Surrogate-model predictions

Compound, Symmetry, Case, Method, E_bind for (Cl_C–Na_i)^{3+} from Cl_C^{2+} + Na_i^{+} (energy cost of separating the pair) [eV]
3C-silicon carbide, F-43m, sodium in an interstitial position neighboring a chlorine-on-carbon substitution, ML-predicted HSE06, -0.7